Surrogate-model predictions for real and hypothetical materials (not first-principles results):

| formula | space group | system | theory | result |
|---|---|---|---|---|
| tetragonal Bi2 O4 Zn1 | I4/mmm | - | ML-DFT-r2SCAN | m$_h$* along c 2.3 m_e |
| orthorhombic As3 Cu1 O9 | C222$_1$ | at 300 K | ML-DFT-r2SCAN | heat-capacity-weighted anharmonic phonon linewidth as a percentage of frequency 2.2 |
| triclinic Ca2 H22 O4 Se1 Sr10 | P$\bar{1}$ | - | ML-r²SCAN+rVV10 | speed of sound (transverse waves) 2.9 km s⁻¹ |
| rhombohedral B2 Sr1 Te4 | R$\bar{3}$ | - | ML-r²SCAN+rVV10 shifted to the HSE06 gap | Abbe number 6.1 |